Output of a DFT surrogate for materials that may not exist

In0.75Al0.1875Ga0.0625As/In0.9375Ga0.0625P on GaSb(001); ML-HSE06 + spin-orbit coupling (remark: this method failed a lab check); ΔE$_{v}$ (In$_{0.75}$Al$_{0.1875}$Ga$_{0.0625}$As relative to In$_{0.9375}$Ga$_{0.0625}$P) 0.2 eV
La3YAl2 in Pmc21; ML-r2SCAN; estimated electronic band gap 0.0 eV
cubic copper(I) tetracyanoborate (CuBC$_{4}$N$_{4}$) in P$\bar{4}$3m, (221) slab; ML-RPBE; energy of hydrogen adsorption with the revised Perdew–Burke–Ernzerhof (RPBE) functional 0.7 eV
Mo6MnSn2 in Pm; ML-r2SCAN; estimated electronic band gap 0.0 eV
monoclinic Al$_{2}$CoPt$_{4}$ in P2/c, (120) slab; ML-BEEF-vdW, on RPBE's structures; ΔE$_{ads}$ of S* (DFT, BEEF-vdW) -1.4 eV
triclinic Y$_{2}$BaSi$_{2}$O$_{7}$F$_{2}$ in P$\bar{1}$, point defect $\mathrm{Zr_{Y}}$; ML-HSE06 (remark: further charges may be stable); charge-state transition level (+1/0) referenced to the VBM 5.1 eV
cubic GaTiNi$_{2}$ in Fm$\bar{3}$m, (100) slab; ML-r2SCAN; WF 4.4 eV
YAg2 in I4/mmm; ML-r²SCAN+rVV10; ΔE$_{f}$ -0.3 eV/atom
Ge0.875Sn0.125/Si0.1875Ge0.8125 on GaAs(110); ML-HSE06 + spin-orbit coupling (remark: this method failed a lab check); ΔE$_{v}$ (Ge$_{0.875}$Sn$_{0.125}$ relative to Si$_{0.1875}$Ge$_{0.8125}$) 0.4 eV
monoclinic aluminum selenide (Al$_{2}$Se$_{3}$) in Cc, point defect $\mathrm{Mn_{Al}}$; ML-r²SCAN with HSE06 band edges (remark: further charges may be stable); charge-state transition level (0/-1) referenced to the VBM 0.8 eV
trigonal SnTi$_{4}$Sr$_{2}$C$_{2}$ in P3m1, (10$\bar{1}$1) slab; ML-RPBE; energy of nitrogen adsorption with the revised Perdew–Burke–Ernzerhof (RPBE) functional -1.9 eV
CrIrAs6 in Pma2, orthorhombic; ML-r2SCAN; estimated electronic band gap 0.0 eV
K2Pt(CN)4Cl2 in C2/c; ML-r2SCAN; effective mass of electrons 1.9 mₑ
CsSmW2O8 in C2/c, monoclinic, (110)-oriented surface, from the bulk band edges; ML-r²SCAN+rVV10 (remark: 4f levels left out); ionization potential (IP) 6.7 eV
orthorhombic zinc silicon nitride (ZnSiN$_{2}$) in Pna2$_{1}$, (110) slab, from the bulk band edges; ML-HSE06; ionization potential (IP) 7.2 eV
trigonal germanium monosulfide (GeS) in P$\bar{3}$c1, (0001) slab, from the bulk band edges; ML-HSE06; ionization potential (IP) 4.8 eV
non-crystalline strontium-nitrogen (81 at.% Sr and 19 at.% N, ρ = 2.592 g/cm³); ML-r²SCAN+rVV10 (remark: a learned potential made the glass); energy of formation from the elements -0.2 eV/atom
orthorhombic SbAsS$_{3}$ in Pnma, (101) slab, from the bulk band edges; ML-HSE06; ionization potential (IP) 6.0 eV
triclinic RuCuBaO$_{5}$ in P$\bar{1}$, Cu–Ba antisite pair, charge: 0; ML-r2SCAN; close anti-site pair energy 2.9 eV
rhombohedral SbSc$_{4}$Po$_{3}$ in R$\bar{3}$m; ML-r²SCAN+rVV10; bulk elastic modulus 63 GPa
Sr3GeS in Pnma; ML-HSE06 with spin-orbit coupling where it matters, over all directions; effective mass of electrons 0.27 mₑ
CeO$_{2}$(111) [Fm$\bar{3}$m]/GaSb(100) [F$\bar{4}$3m]; ML-r²SCAN+rVV10 with HSE06 band edges; ΔE$_{v}$ (CeO$_{2}$ relative to GaSb) -2.9 eV
orthorhombic Sn$_{2}$TiCa$_{2}$Se$_{8}$ in P2$_{1}$2$_{1}$2$_{1}$, (100) slab; ML-r2SCAN; surface energy σ 0.3 J m⁻²
lithium niobite (LiNbO$_{2}$), point defect $\mathrm{Cl_{O}}$, growth conditions most conducive to defect formation; ML-r²SCAN with HSE06 band edges (remark: further charges may be stable); E$_{form}$ (E$_{F}$ at midgap) 3.5 eV